Machine-learning estimates, not calculations

4H-SiC (P6_3mc), substitutional Bi on the Si site complexed with substitutional Sc on the Si site (BiSi–ScSi) by surrogate HSE06 hybrid DFT → binding energy (positive if they attract) (Fermi level at mid-gap) 0.43 eV
monoclinic HfO2, Co at an interstitial site complexed with Ni at an interstitial site (Co_i–Ni_i) by ML-predicted HSE06 hybrid DFT → binding energy (positive if they attract) (Fermi level at the conduction band's bottom) 0.35 eV
Si, Pd–vacancy pair (PdSi–VSi) by ML-predicted HSE06 hybrid DFT → binding energy (positive if they attract) (Fermi level at the valence band's top) 1.71 eV
beta-Si3N4, substitutional Cd on the Si site complexed with substitutional Mg on the Si site (CdSi–MgSi) by ML-HSE06 hybrid DFT → binding energy (positive if they attract) (Cd_Si(-1) + Mg_Si(-2) → Cd_Si–Mg_Si(-3)) -0.7 eV
θ-Al2O3, Cu at an interstitial site complexed with Ni at an interstitial site (Cu_i–Ni_i) by ML-estimated HSE06 hybrid DFT → binding energy (positive if they attract) (Cu_i(+2) + Ni_i(+2) → Cu_i–Ni_i(+4)) -1.48 eV
wurtzite GaN (P63mc), Nb on Ga's site next to Sn on Ga's site by estimated HSE06 hybrid DFT → binding energy (positive if they attract) (between neutral defects) 0.11 eV
beta-Ga2O3 (C2/m), substitutional Se on the O site complexed with F at an interstitial site (Se_O–F_i) by estimated HSE06 hybrid DFT → binding energy (positive if they attract) (Se_O(+2) + F_i(-1) → Se_O–F_i(+1)) 1.77 eV
ZnO, substitutional F on the O site complexed with Cr at an interstitial site (F_O–Cr_i) by ML-predicted HSE06 hybrid DFT → binding energy (positive if they attract) (between neutral defects) 0.1 eV
m-ZrO2, substitutional Hf on the Zr site complexed with substitutional Re on the Zr site (HfZr–ReZr) by ML-estimated HSE06 hybrid DFT → binding energy (positive if they attract) (Hf_Zr(0) + Re_Zr(-2) → Hf_Zr–Re_Zr(-2)) 0.01 eV